# Predictions of a model fitted to DFT for possibly hypothetical materials

Task: estimate the ML-DFT (r2SCAN) result for Sc$_{18}$Al$_{12}$C$_{5}$O$_{25}$ [C2/m].
Answer: energy of formation -2.80 eV per atom

Q: What does ML-r2SCAN+rVV10 give for La$_{2}$RuIr$_{5}$ [I4$_{1}$/a]?
A: The energy of formation is -0.49 eV per atom.